# Neural-network predictions for real and hypothetical materials

Calculations on F incorporated on the O sublattice (F_O) in Pb2SeO3 (space group Cm) with ML-r2SCAN+rVV10 with HSE06 band edges (remark: further charges may be stable) yield a (−/0) level relative to the valence band maximum of 2.03 eV.
With ML-HSE06 hybrid DFT, we obtain for a F vacancy (V_F) in HfRbF5 (space group Cmce) (remark: further charges may be stable) a (−/0) level relative to the valence band maximum of 8.32 eV.
Calculations on Zn incorporated on the Mg sublattice (Zn_Mg) in magnesium selenate (MgSeO4) (space group Pnma) with ML-r2SCAN with HSE06 band edges (remark: further charges may be stable) yield a (−/0) level relative to the valence band maximum of 5.45 eV.
With ML-r2SCAN with HSE06 band edges, we obtain for Co on Mg's site in MgSiN2 (space group Pna21) (remark: further charges may be stable) a (−/0) level relative to the valence band maximum of 4.01 eV.
With ML-HSE06 hybrid DFT, we obtain for a Te vacancy (V_Te) in lanthanum copper oxytelluride (LaCuOTe) (space group P4/nmm) (remark: further charges may be stable) a (−/0) level relative to the valence band maximum of 1.56 eV.
With ML-DD-RSH-CAM, we obtain for Co on Cd's site in MgCdTe2 (space group I-42d) (remark: further charges may be stable) a (−/0) level relative to the valence band maximum of 2.38 eV.
With ML-HSE06 hybrid DFT, we obtain for Sn incorporated on the Bi sublattice (Sn_Bi) in BiAgSeCl2 (space group Cmcm) (remark: further charges may be stable) a (−/0) level relative to the valence band maximum of 0.17 eV.
Calculations on a Cs vacancy (V_Cs) in CsSi3BP4 (space group P2_1/m) with ML-r2SCAN+rVV10 with HSE06 band edges (remark: further charges may be stable) yield a (−/0) level relative to the valence band maximum of 0.18 eV.
Calculations on Rb vacancy in RbNa2GaO3 (space group Cmcm) with ML-r2SCAN with HSE06 band edges (remark: further charges may be stable) yield a (−/0) level relative to the valence band maximum of 1.24 eV.
With ML-HSE06 hybrid DFT, we obtain for a vanadium vacancy (Vac_V) in PdVScO6 (space group I4_1/a) (remark: further charges may be stable) a (−/0) level relative to the valence band maximum of 1.51 eV.
With ML-r2SCAN+rVV10 with HSE06 band edges, we obtain for P incorporated on the S sublattice (P_S) in InSiS3 (space group C2/m) (remark: further charges may be stable) a (−/0) level relative to the valence band maximum of 0.80 eV.
With ML-r2SCAN+rVV10 with HSE06 band edges, we obtain for a Ca vacancy (V_Ca) in CaTe2 (space group I4/mcm) (remark: further charges may be stable) a (−/0) level relative to the valence band maximum of 0.01 eV.